Surrogate-model predictions for known or invented materials (not simulated directly):

compound & functional & remark & work of separation [J m-2] \\
\hline
cubic LuRh2(110)/tetragonal copper gallium diselenide (110) interface, fit 2 & ML-r2SCAN+rVV10 & this method failed a lab check & 2.18 \\